Estimated by a model fitted to DFT

θ-Al2O3, As on the Al sublattice paired with W at a site normally held by Al at nearest-neighbour distance
functional: ML-predicted HSE06
remark: shallow levels aren't counted
0/-1 thermodynamic level (from VBM): 5.39 eV

wurtzite ZnO (P63mc), Ag_Zn-V_Zn pair
functional: estimated HSE06
remark: shallow levels aren't counted
thermodynamic -2/-3 level above the valence band: 2.46 eV

polar orthorhombic HfO2 (Pca21), Nb_Hf-Sr_Hf complex
functional: ML-estimated HSE06
remark: shallow levels aren't counted
position of the -2/-3 level above the VBM: 4.88 eV

bulk 2H-WS2, one Mo atom in place of a host W atom paired with Fe at an interstitial site at nearest-neighbour distance
functional: ML-HSE06
remark: shallow levels aren't counted
thermodynamic +1/0 level above the valence band: 1.26 eV

monoclinic ZrO2 (P21/c), N_O-Cl_i pair
functional: surrogate HSE06
remark: shallow levels aren't counted
ε(-1/-2) − E_V: 3.88 eV

β-Ga2O3 (C2/m), K on Ga's site next to Mo on Ga's site
functional: surrogate HSE06
remark: shallow levels aren't counted
transition level above valence band (0/-1): 2.76 eV

MgO (Fm-3m), Ni at a Mg site beside Ga substituting for Mg
functional: estimated HSE06
remark: shallow levels aren't counted
thermodynamic charge transition level (0/-1) from the valence band: 5.66 eV

4H-SiC, complex of S substituting for C and a Co_i interstitial
functional: ML-predicted HSE06
remark: shallow levels aren't counted
thermodynamic +1/0 level above the valence band: 2.84 eV

α-quartz SiO2, one C atom in place of a host O atom in the first coordination shell of one Na atom in place of a host Si atom
functional: ML-estimated HSE06
remark: shallow levels aren't counted
energy of the -1/-2 transition above the valence band top: 5.76 eV

diamond, K at an interstitial site and Zn on the C sublattice on neighbouring sites
functional: ML-HSE06
remark: shallow levels aren't counted
transition level above valence band (0/-1): 2.08 eV

HfZrO4 (Pc), Te on O's site next to Y on Zr's site, an ordered alloy
functional: surrogate HSE06
remark: shallow levels aren't counted
location of ε(-1/-3) above the valence band edge: 5.32 eV

bixbyite In2O3 (Ia-3), Li interstitial immediately neighbouring a single Mo atom replacing In
functional: ML-predicted HSE06
remark: shallow levels aren't counted
energy of the +4/+3 transition above the valence band top: 1.29 eV

zinc-blende GaAs, nearest-neighbor pair of a Cu_i interstitial and a S_As substitution
functional: estimated HSE06
remark: shallow levels aren't counted
transition level for +2/0 relative to the VBM: 0.87 eV

zinc-blende ZnSe, Hf substituting for Zn adjacent to one Hf atom in place of a host Zn atom
functional: estimated HSE06
remark: shallow levels aren't counted
energy of the +2/+1 transition above the valence band top: 1.95 eV

diamond cubic Si, Sb on Si's site next to Zn on Si's site
functional: ML-estimated HSE06
remark: shallow levels aren't counted
E(0/-1) − E_VBM: 0.29 eV

germanium, complex of Cr on the Ge site and substitutional S on the Ge sublattice
functional: estimated HSE06
remark: shallow levels aren't counted
ε(+1/0) referenced to the valence band edge: 0.39 eV

wurtzite GaN (P63mc), Be_i-Cl_i complex
functional: ML-predicted HSE06
remark: shallow levels aren't counted
E(+2/+1) − E_VBM: 1.53 eV

zinc-blende SiGe (F-43m), interstitial Li beside a vacancy on the Si site, an ordered alloy
functional: ML-predicted HSE06
remark: shallow levels aren't counted
transition level above valence band (0/-1): 0.38 eV

zinc-blende GaSb, substitutional Li on the Ga sublattice next to a Mg atom occupying a Ga site
functional: ML-estimated HSE06
remark: shallow levels aren't counted
-1/-2 thermodynamic level (from VBM): 0.12 eV

zinc-blende GaP (F-43m), F on P's site next to Mo on Ga's site
functional: estimated HSE06
remark: shallow levels aren't counted
transition level above valence band (-1/-2): 2.14 eV

fluorite CeO2, complex of substitutional Ca on the Ce sublattice and an O vacancy
functional: estimated HSE06
remark: shallow levels aren't counted
position of the 0/-1 level above the VBM: 3.16 eV

hafnon, HfSiO4, Se atom occupying an O site paired with Zr replacing a Si atom
functional: estimated HSE06
remark: shallow levels aren't counted
position of the 0/-1 level above the VBM: 6.31 eV

cuprite Cu2O, nearest-neighbor pair of W in place of one Cu atom and substitutional Mg on the Cu sublattice
functional: estimated HSE06
remark: shallow levels aren't counted
ε(+1/0) − E_V: 1.27 eV

rutile SnO2, Re on Sn's site next to Ti on Sn's site
functional: estimated HSE06
remark: shallow levels aren't counted
transition level for +2/+1 relative to the VBM: 2.32 eV